| Formula | Theory | Remark | Work of separation [J/m²] |
|---|---|---|---|
| TiB₂(10-12) (P6/mmm) on PbTiO₃(100) (Pm-3m) | ML-r2SCAN+rVV10 | this method failed a lab check | 3.1 |
| Co(111) (Fm-3m) on PtIn₂(111) (Fm-3m) | ML-r2SCAN+rVV10 | this method failed a lab check | 2.4 |
| SnS₂(0001) (P-3m1) on PrMg(111) (Pm-3m) | ML-r2SCAN+rVV10 | this method failed a lab check | 3.7 |
| Fm-3m Cu(100) on F-43m GaAs(110) | ML-r2SCAN+rVV10 | this method failed a lab check | 1.7 |
| Y₂MoO₆(010) (C2/c) on CaGeO₃(100) (Pnma) | ML-r2SCAN+rVV10 | this method failed a lab check | 2.1 |
| HfS₂(0001) (P-3m1) on BaTiO₃(110) (P4mm), lattice match 2 | ML-r2SCAN+rVV10 | this method failed a lab check | 0.3 |
| Ni₂Si(100) (Pnma) on PtO₂(110) (Pnnm) | ML-r2SCAN+rVV10 | this method failed a lab check | 3.3 |
| PdCu₃(100) (Pm-3m) on CsPbF₃(100) (Pm-3m), lattice match 3 | ML-r2SCAN+rVV10 | this method failed a lab check | 0.7 |
| Pnma LaLuO3(100) on I4/mmm Ca4P2O(110) | ML-r2SCAN+rVV10 | this method failed a lab check | 1.0 |
| P63mc PbI2(0001) [4H polytype] on F-43m BAs(110) | ML-r2SCAN+rVV10 | this method failed a lab check | 0.2 |
| Co₂Si(101) (Pnma) on ZnGa₂O₄(100) (Fd-3m) | ML-r2SCAN+rVV10 | this method failed a lab check | 2.4 |
| BeP₂(11-1) (C2/c) on BeO(10-10) (P6₃mc), lattice match 3 | ML-r2SCAN+rVV10 | this method failed a lab check | 0.6 |